ML estimates for possibly hypothetical materials (not calculations).

formula & space group & system & functional & result \\
\hline
Ni4SrCs5F15 & P63/mmc & - & ML-r2SCAN+U shifted to the HSE06 gap & birefringence in the long-wavelength limit 0.006 \\
ordered HgTe0.5Se2.5 & Cm & calculated at 300 K & ML-r2SCAN+rVV10 & four-phonon percentage of the total scattering rate of heat-carrying phonons 18 \\
In5Zn2La12Ca9 & R-3m & - & ML-r2SCAN meta-GGA & total magnetic moment per atom 0.00 Bohr magnetons per atom \\
Mn3Hf6CaN8 & P21/c & - & ML-r2SCAN meta-GGA & min(E_non-FM) − EFM -126 meV per magnetic atom \\